The room-temperature ML-estimated fundamental gap for K2Cd3Ge2SeS7 is approximately 3.07 eV.
Datasheet — BiHSO
ML-estimated bandgap ........ 1.63 eV
Typical ML-estimated band gap of Sr0.98Ca0.02Cu2O2 (I41/amd, no. 141): 2.9 eV
Quick answer: LuH3O0.39S2.61 has a room-temperature ML-estimated band gap E_g of 3.69 eV.